Estimates, from a fitted model

Columns: ML-estimated dielectric constant ε_∞; ML-estimated volume per atom [Å³]; ML-estimated compression modulus [GPa]
SnSbBr7 | 4.5 35.6 10.8
B0.64In0.1235Al0.0065Fe0.23N | 5.4 9.56 174
PdCr2S4 | 12 16.91 81
CdSb2 | 17 31.0 34.4
Fe3Mo2O23P4Y3 | 3.6 12.49 96
LiBr2O5 | 3.4 14.72 20.2
Al0.33In0.67N (space group P6_3mc, hexagonal) | 5.5 13.54 153
CuRuO3 | 13 10.14 202
K3BiF6 | 2.2 19.03 27.7
YBi(SbO4)2 (space group I-4m2, tetragonal) | 4.4 13.16 131
In2FeS3.3Se0.7 | 6.9 23.0 47.2
Tb2NbBiO7 (space group Fd-3m, cubic) | 5.1 13.72 135
Er3GaNiSnS8 | 7.0 20.9 67
La2CoTeO6 | 4.6 13.71 100
YS3 (space group C2/m, monoclinic) | 5.8 21.6 52
Nd2Ge2O7 | 3.7 13.26 133